Within ML-r2SCAN, IrCaAsP (P4/nmm) is found to have a maximum plasma frequency of 4.9 eV. Within ML-HSE06, Ra₂CoF₈ (radium cobalt fluoride) (Cm) is found to have a predicted lowest direct bandgap of 3.2 eV. Within ML-r2SCAN+rVV10 with HSE06 band edges, fcc Ni (111)/trigonal La₂O₂S (0001) (remark: this method failed a lab check) is found to have a p-type SBH of 2.7 eV. Within ML-r2SCAN+rVV10, AuIn₅Se₈ (gold indium selenide) (C2) is found to have an E_CB2 − E_CB1 of 1.3 eV. Within ML-r2SCAN shifted to the HSE06 gap, NaScMo2O8 (P-3m1) is found to have an ordinary refractive index at 589 nm of 1.9. Within ML-r2SCAN+SOC, Zr₄Sr₂O₉F₂ (C2/m) is found to have a VB spin splitting of 0.0 meV. Ca₃AgMnO₆ (calcium silver manganese oxide) (C2/c) was studied in ML-r2SCAN, where its second-order elastic constant C33 equals 224 GPa. A Sb atom occupying a Se lattice site (Sb_Se) in bismuth triselenide (Pnma) (in the growth limit that most favours this defect) was studied in ML-r2SCAN+rVV10 with HSE06 band edges (remark: further charges may be stable), where its ΔE_f(q = 0) with the Fermi energy at the VBM equals 1.1 eV. Within ML-HSE06, H in an interstitial position (Hᵢ) in Ba₂ZnN₂ (barium zinc nitride) (I4/mmm) (remark: further charges may be stable) is found to have a donor level (+1/0) below E_c of 0.0 eV. Zr₂InSi (zirconium indium silicide) (Pmmn) was studied in ML-r2SCAN, where its first (lowest) plasmon energy equals 16 eV. Within ML-r2SCAN+rVV10 shifted to the HSE06 gap, TiBrNO₇ (P2₁/c) is found to have a predicted absorption onset energy minus bandgap of 0.10 eV. Ba₄N₁₂Te (R3̄) was studied in ML-r2SCAN, where its net magnetic moment μ equals 0.00 μB/atom. Within ML-r2SCAN+rVV10, C₁₀H₁₁AuIN₃ (P1̄) is found to have an energy of cohesion of 4.7 eV atom⁻¹. Sc12Zn3IrRu5Au (Immm) was studied in ML-r2SCAN, where its reflectance at a wavelength of 633 nm equals 49 %. R-3m PtTe(0001) on P4/mmm FePd(101) was studied in ML-r2SCAN+rVV10, where its contact potential difference V_CPD equals 0.0 eV. Within ML-r2SCAN+rVV10 and r2SCAN, Po₅Se₄S₆F₁₀ (P1̄) is found to have an electron effective mass including polaronic renormalisation of 2.1 m0.